Estimates for ideal, clean interfaces

{"compound": "Li(110)/BaNiO₃(101̄0) junction", "method": "surrogate r²SCAN+rVV10", "remark": "this method failed a lab check: work of separation", "work of separation W_sep [J m⁻²]": 2.5}
{"compound": "δ-NbN(100)/Pt(110) junction", "method": "surrogate r²SCAN+rVV10", "work of separation W_sep [J m⁻²]": 3.4}
{"compound": "ZrB₂(0001)/IrSi(101) junction", "method": "surrogate r²SCAN+rVV10", "work of separation W_sep [J m⁻²]": 4.9}
{"compound": "LaZn₅(0001)/Pd₂Si(112̄1) junction", "method": "surrogate r²SCAN+rVV10", "work of separation W_sep [J m⁻²]": 2.8}
{"compound": "NbIr₃(100)/Dy(101̄0) junction", "method": "surrogate r²SCAN+rVV10", "work of separation W_sep [J m⁻²]": 4.7}
{"compound": "Fe₃Al₂Si₄(010)/CuAl₂(211) junction", "method": "surrogate r²SCAN+rVV10", "work of separation W_sep [J m⁻²]": 2.8}
{"compound": "PtAl(100)/ZrTe₂(0001) junction", "method": "surrogate r²SCAN+rVV10", "work of separation W_sep [J m⁻²]": 0.9}
{"compound": "HgPo(100)/NiF₂(100) junction", "method": "surrogate r²SCAN+rVV10", "remark": "this method failed a lab check: work of separation", "work of separation W_sep [J m⁻²]": 0.5}
{"compound": "Fe(110)/Y₂C₃(110) junction", "method": "surrogate r²SCAN+rVV10", "work of separation W_sep [J m⁻²]": 2.3}
{"compound": "P21/m ZrSe3(001) on Pnma Sb2S3(100)", "method": "surrogate r²SCAN+rVV10", "work of separation W_sep [J m⁻²]": 0.2}
{"compound": "P63/mmc PtSn(10-11) on P4/mmm Ba2Nb5O9(001)", "method": "surrogate r²SCAN+rVV10", "work of separation W_sep [J m⁻²]": 1.5}
{"compound": "YRh₂(110)/FeCo(110) junction", "method": "surrogate r²SCAN+rVV10", "work of separation W_sep [J m⁻²]": 3.5}
{"compound": "HfSiS(001)/Nb₂Se(001) junction", "method": "surrogate r²SCAN+rVV10", "work of separation W_sep [J m⁻²]": 0.8}
{"compound": "BaMoO₃(100)/Au(111) junction", "method": "surrogate r²SCAN+rVV10", "work of separation W_sep [J m⁻²]": 1.5}
{"compound": "As₂Te₃(001)/Cu₂ZnSiS₄(010) junction", "method": "surrogate r²SCAN+rVV10", "work of separation W_sep [J m⁻²]": 0.3}
{"compound": "MoP₂(010)/BaTiF₆(112̄0) junction", "method": "surrogate r²SCAN+rVV10", "remark": "this method failed a lab check: work of separation", "work of separation W_sep [J m⁻²]": 0.2}